Machine-learning estimates for materials that may not exist

ML-HSE06 run on KH₂RhSeS₂ (Imma) finished: high-frequency dielectric constant ε∞ = 5.4
ML-r2SCAN run on In₂AlO₄ (C2/m) finished: high-frequency dielectric constant ε∞ = 4.4
ML-r²SCAN and r²SCAN+rVV10 run on Na₄HfNb₂Se₃S₄ (C2) finished: high-frequency dielectric constant ε∞ = 9
ML-r2SCAN run on Sr7ThSi6O21 (R-3) finished: r2SCAN high-frequency relative permittivity = 2.9